Estimated by a model fitted to DFT

Calculations on Fddd TiGe2(111) on P63/mmc NbSe2(0001) with ML-r2SCAN+rVV10 yield a work of separation of 0.62 J/m^2. Calculations on bcc W(111) with a HfW₂(100) overlayer with ML-r2SCAN+rVV10 yield a work of separation of 5.33 J/m^2. With ML-r2SCAN+rVV10, we obtain for YOF(0001) with a CoSi₂(111) overlayer (remark: this method failed a lab check: work of separation) a work of separation of 0.62 J/m^2. Calculations on Nb₂Se(001) with a Pd₇Se₄(010) overlayer with ML-r2SCAN+rVV10 yield a work of separation of 1.65 J/m^2.